Rough figures, taken from calculations and perturbed at random

According to approximate HSE06, the F interstitial with charge -1 in HfSiO4 (zircon-type) has a migration barrier (along [0 0 1]) of 0.21 eV.

At the approximate HSE06 level, the P_Si-V_Si complex in alpha-quartz SiO2 (P3221) (remark: P_Si–v_Si(-1) has rearranged away from the named sites; the host may rearrange around P_Si–v_Si(-1)) shows a transition level above valence band (0/-1) of 3.22 eV.